Neural-network predictions for possibly hypothetical materials (not calculations).

With ML-DFT-HSE06, we obtain for amorphous Ge48Gd39Al13 oxynitride with 9% N (remark: a learned potential made the glass) an estimated electronic band gap taking tail states into account of 4.3 eV. Calculations on Ge39Si18Se34S9 glass (at.%) with ML-r²SCAN+D3 (remark: a learned potential made the glass) yield an estimated E_gap (excl. tail states) of 1.5 eV. Calculations on amorphous La53Si39Ti8 oxide with ML-DFT-r2SCAN (remark: a learned potential made the glass) yield an estimated electronic band gap taking tail states into account of 3.9 eV. With ML-DFT-r2SCAN, we obtain for Si0.76Sr0.15Ti0.09O1.15N0.47 glass (remark: a learned potential made the glass) an estimated electronic band gap taking tail states into account of 2.3 eV. Calculations on SiO2–Al2O3–La2O3 glass (75.8 mol% SiO2, 20.5 mol% Al2O3, 3.7 mol% La2O3) with ML-DFT-HSE06 (remark: a learned potential made the glass) yield an estimated electronic band gap taking tail states into account of 5.7 eV. With ML-DFT-r2SCAN, we obtain for amorphous Si76Mg24 oxide (remark: a learned potential made the glass) an estimated electronic band gap taking tail states into account of 4.5 eV. With ML-DFT-HSE06, we obtain for Ge28Si14Te58 glass (at.%) (remark: a learned potential made the glass) an estimated E_gap (excl. tail states) of 1.4 eV. Calculations on amorphous Si37Te49S14 with ML-r²SCAN+D3 (remark: a learned potential made the glass) yield an estimated E_gap (excl. tail states) of 1.6 eV. With ML-DFT-HSE06, we obtain for amorphous La61Si34Y5 oxynitride with 27% N (remark: a learned potential made the glass) an estimated electronic band gap taking tail states into account of 4.0 eV. With ML-DFT-r2SCAN, we obtain for Sc2O3–SiO2–Al2O3–Y2O3 glass (26.7 mol% Sc2O3, 51.9 mol% SiO2, 16.3 mol% Al2O3, 5.2 mol% Y2O3) (remark: a learned potential made the glass) an estimated electronic band gap taking tail states into account of 4.3 eV. Calculations on Ga30Ge14S56 glass (at.%) with ML-r²SCAN+D3 (remark: a learned potential made the glass) yield an estimated E_gap (excl. tail states) of 2.3 eV. With ML-DFT-r2SCAN, we obtain for Si0.56Sc0.44O1.5N0.19 glass (remark: a learned potential made the glass) an estimated electronic band gap taking tail states into account of 3.6 eV.